ordered Sr$_{0.5}$Ca$_{0.5}$SbBrO$_2$ in P2$_1$/m, monoclinic | ML-DFT-r2SCAN | ΔE$_f$: -2.11 eV atom⁻¹
Sr2Rh3C2 in P1 | ML-DFT-r2SCAN | ΔE$_f$: -0.26 eV atom⁻¹
Co$_4$Cr$_2$O$_9$ in C2/c, monoclinic | ML-r2SCAN+U | ΔE$_f$: -1.60 eV atom⁻¹
Ge$_2$PtRh$_6$ in Fmmm, orthorhombic | ML-DFT-r2SCAN | ΔE$_f$: -0.24 eV atom⁻¹
La2Ge4CN6 in Pnma | ML-DFT-r2SCAN | ΔE$_f$: -0.61 eV atom⁻¹
GeNiO$_2$ in C222$_1$, orthorhombic | ML-r2SCAN+U | ΔE$_f$: -1.16 eV atom⁻¹
ordered CsK$_{0.5}$Na$_{0.5}$BiBr$_5$ in Fm-3m, cubic | ML-r2SCAN+rVV10 | ΔE$_f$: -1.41 eV atom⁻¹
Cs$_8$Li$_8$Mg$_7$O$_{16}$Ti in P1, triclinic | ML-DFT-r2SCAN | ΔE$_f$: -2.10 eV atom⁻¹
AsCTi$_2$ in P6$_3$/mmc, hexagonal | ML-DFT-r2SCAN | ΔE$_f$: -0.99 eV atom⁻¹
CoCuNi$_4$TaZn in P2/m, monoclinic | ML-DFT-r2SCAN | ΔE$_f$: -0.14 eV atom⁻¹
Ba2Ir2GaSi in P-3m1 | ML-DFT-r2SCAN | ΔE$_f$: -0.64 eV atom⁻¹
Cu2Ca(BO3)2 in R-3 | ML-r2SCAN+U | ΔE$_f$: -2.16 eV atom⁻¹
KLuTe2 in R-3m | ML-r2SCAN+rVV10 | ΔE$_f$: -1.59 eV atom⁻¹
HfNiO$_5$Ti in Pnma, orthorhombic | ML-r2SCAN+U+rVV10 | ΔE$_f$: -2.96 eV atom⁻¹
AuFe$_2$Ti in P4/mmm, tetragonal | ML-DFT-r2SCAN | ΔE$_f$: -0.14 eV atom⁻¹
Cr$_4$RuZr in F-43m, cubic | ML-DFT-r2SCAN | ΔE$_f$: 0.18 eV atom⁻¹
BaO$_6$Pa$_2$ in Immm, orthorhombic | ML-DFT-HSE06 | ΔE$_f$: -3.64 eV atom⁻¹
AgCLiO$_3$ in P2$_1$/c, monoclinic | ML-DFT-r2SCAN | ΔE$_f$: -1.40 eV atom⁻¹
Sr4Nb2AlInO12 in Pmc21 | ML-r2SCANh | ΔE$_f$: -3.07 eV atom⁻¹
NbFe4CuPt6Rh5 in Fmm2 | ML-DFT-r2SCAN | ΔE$_f$: -0.31 eV atom⁻¹
NdNi₅P₃ in No. 62 | ML-DFT-r2SCAN | ΔE$_f$: -0.84 eV atom⁻¹
Ge$_2$La$_6$SnTe$_{15}$ in C2/m, monoclinic | ML-r2SCAN+rVV10 | ΔE$_f$: -1.18 eV atom⁻¹
Ba$_3$O$_{12}$Y$_4$ in Im-3m, cubic | ML-DFT-PBEsol | ΔE$_f$: -2.73 eV atom⁻¹
Cd$_2$O$_7$SrTe$_2$ in C2, monoclinic | ML-DFT-r2SCAN | ΔE$_f$: -1.56 eV atom⁻¹